Estimated by a model fitted to DFT

surrogate hybrid DFT (HSE06) predicts that Ti_{Ga}–Ga_{i} in monoclinic Ga2O3 has an E_b (positive means attraction) for (Ti_{Ga}–Ga_{i})^+1 from Ti_{Ga}^0 + Ga_{i}^+1 of 0.29 eV.